Estimates, from a fitted model

# ML-estimated C_44 [GPa]; ML-estimated volume per atom [Å³]; ML-estimated formation energy [eV/at.]
La10Sb9 20.0 34 -1.35
InCo3 (Fm-3m, No. 225) 63 13.2 0.02
Al0.8Co6.32W0.792V0.088 (Pm-3m, No. 221) 167 11.6 -0.09
Sr0.12Ca0.0235Mn2.43Al1.98Fe0.4465Si3O12 96 9.9 -2.94
Fe1.016Co0.976Al0.0016Si0.0064 134 11.6 -0.15
BaCu2O3 19.5 14.8 -1.53
Ge2O 23.4 18.1 -0.78
HoPS4 (holmium thiophosphate) 23.0 23 -1.21
Ge0.84Ni0.16 40.3 17.3 -0.08
DyB2CCl2 10.5 16.4 -1.22
EuTi0.8Nb0.2O3 99 12.2 -3.41
Ge3Yb 52 19.6 -0.45
AuNbV 76 16.1 -0.11
Rb0.6Cs0.4Cl 5.2 36 -2.27
Y3S4 37.0 22 -2.36
As3.7Sn0.3 25.9 23 0.01
Zn0.74Fe0.18Mg0.024Cu0.056Al2O4 140 9.6 -3.03
LuPd2O2C 35.6 13.0 -1.53
CsBa2ZnF7 18.8 18.0 -3.56
YbP0.94Nb0.06O4 (I41/amd, No. 141) 80 11.7 -3.25
Cs11Na3Cr6O25 11.9 19.9 -2.09
CsCaHfMgF9 33.9 14.6 -3.96
BaFe2Si9 81 15.8 -0.27